{"compound": "Sc2Rh5SiB2", "space_group": "P4/mbm", "method": "ML-r2SCAN", "electron-phonon resistivity at 300 K [μΩ·cm]": 26.0}
{"compound": "hexagonal TaNiAs2", "space_group": "P6/mmm, hexagonal", "method": "ML-r2SCAN", "electron-phonon resistivity at 300 K [μΩ·cm]": 47}
{"compound": "tetragonal Y2Pd2In", "space_group": "P4/mbm, tetragonal", "method": "ML-r2SCAN", "electron-phonon resistivity at 300 K [μΩ·cm]": 34.5}
{"compound": "tetragonal DyHg6", "space_group": "P4/mmm, tetragonal", "method": "ML-PBEsol", "electron-phonon resistivity at 300 K [μΩ·cm]": 31.0}
{"compound": "DyCu2Mg", "space_group": "Fm-3m", "method": "ML-r2SCAN", "electron-phonon resistivity at 300 K [μΩ·cm]": 16.4}
{"compound": "Si3Pd", "space_group": "Pm-3m", "method": "ML-r2SCAN", "electron-phonon resistivity at 300 K [μΩ·cm]": 19.0}
{"compound": "CrNi2", "space_group": "Immm", "method": "ML-r2SCAN", "electron-phonon resistivity at 300 K [μΩ·cm]": 22.8}
{"compound": "hexagonal Hf3Sb3PdAu2", "space_group": "P-62m, hexagonal", "method": "ML-PBEsol with spin–orbit coupling", "electron-phonon resistivity at 300 K [μΩ·cm]": 110}
{"compound": "rhombohedral Hf3Sc2Cr2CuGe8", "space_group": "R-3m, rhombohedral", "method": "ML-r2SCAN", "electron-phonon resistivity at 300 K [μΩ·cm]": 74}
{"compound": "SrYAgPd", "space_group": "Pm", "method": "ML-r2SCAN", "electron-phonon resistivity at 300 K [μΩ·cm]": 24.4}
{"compound": "tetragonal NiMg2Ge2", "space_group": "I4/mmm, tetragonal", "method": "ML-r2SCAN", "electron-phonon resistivity at 300 K [μΩ·cm]": 21.9}
{"compound": "rhombohedral NaTa4PbWNO10", "space_group": "R3m, rhombohedral", "method": "ML-r2SCAN", "electron-phonon resistivity at 300 K [μΩ·cm]": 55}
{"compound": "orthorhombic Ba3Mn16Zn12B4Au", "space_group": "Immm, orthorhombic", "method": "ML-PBEsol", "electron-phonon resistivity at 300 K [μΩ·cm]": 150}
{"compound": "orthorhombic Gd3ZrPd4", "space_group": "Cmcm, orthorhombic", "method": "ML-PBEsol with spin–orbit coupling", "electron-phonon resistivity at 300 K [μΩ·cm]": 40.9}
{"compound": "Mg5Zn6Al", "space_group": "Immm", "method": "ML-r2SCAN", "electron-phonon resistivity at 300 K [μΩ·cm]": 6.6}
{"compound": "orthorhombic SrCd2Au", "space_group": "Cmcm, orthorhombic", "method": "ML-r2SCAN", "electron-phonon resistivity at 300 K [μΩ·cm]": 21.0}
{"compound": "rhombohedral W6HgZr8S", "space_group": "R3m, rhombohedral", "method": "ML-r2SCAN", "electron-phonon resistivity at 300 K [μΩ·cm]": 67}
{"compound": "CsFe2Co4Pd6", "space_group": "Cmmm", "method": "ML-r2SCAN", "electron-phonon resistivity at 300 K [μΩ·cm]": 11.8}
{"compound": "SrNi5P2", "space_group": "R-3m", "method": "ML-r2SCAN", "electron-phonon resistivity at 300 K [μΩ·cm]": 26.2}
{"compound": "Y6N7", "space_group": "P4/mmm", "method": "ML-r2SCAN", "electron-phonon resistivity at 300 K [μΩ·cm]": 79}
{"compound": "CeNiGe2", "space_group": "Cmcm", "method": "ML-r2SCAN", "electron-phonon resistivity at 300 K [μΩ·cm]": 36.9}
{"compound": "CaAgGa4", "space_group": "Pm-3n", "method": "ML-r2SCAN", "electron-phonon resistivity at 300 K [μΩ·cm]": 22.6}
{"compound": "trigonal W3SiN6", "space_group": "P31m, trigonal", "method": "ML-r2SCAN", "electron-phonon resistivity at 300 K [μΩ·cm]": 53}
{"compound": "Sc2AuAl", "space_group": "Amm2", "method": "ML-r2SCAN", "electron-phonon resistivity at 300 K [μΩ·cm]": 45.7}